Machine-learning estimates, not calculations

ZrIr3(100)/ScF3(100)
functional: surrogate r2SCAN+rVV10
remark: this method failed a lab check: work of separation
ideal work of separation (W_sep): 0.96 J m⁻²

Co(0001)/WB(110) (α-MoB type) interface
functional: surrogate r2SCAN+rVV10
remark: this method has passed no lab check, and failed one on pairs that react
separation work: 4.27 J m⁻²

Pna21 ZnGeN2(010) on F-43m BeSe(110)
functional: surrogate r2SCAN+rVV10
ideal work of separation (W_sep): 0.72 J m⁻²

La(001)/Al2O3(01−12) (corundum structure) interface
functional: surrogate r2SCAN+rVV10
remark: this method failed a lab check: a work of adhesion's change between two substrates
separation work: 1.46 J m⁻²